Estimated by a model fitted to DFT

{"compound": "P4/mmm NbIr(100) on Pmc21 InGaN2(010) [wurtzite (10-10)]", "method": "ML-predicted r²SCAN+rVV10", "remark": "this method failed a lab check: work of separation", "ideal work of separation (W_sep) [J/m^2]": 3.13}
{"compound": "P63/mmc Zr(0001) on an I4/mcm Pt3Ge(101) substrate", "method": "ML-predicted r²SCAN+rVV10", "ideal work of separation (W_sep) [J/m^2]": 4.92}
{"compound": "I4/mcm Fe2B(001) on a Pcca BiGaO3(100) substrate", "method": "ML-predicted r²SCAN+rVV10", "remark": "this method failed a lab check: work of separation", "ideal work of separation (W_sep) [J/m^2]": 2.15}
{"compound": "Pm-3m LaCd(111) on a Fm-3m Li3Sb(111) substrate", "method": "ML-predicted r²SCAN+rVV10", "remark": "this method failed a lab check: work of separation", "ideal work of separation (W_sep) [J/m^2]": 1.04}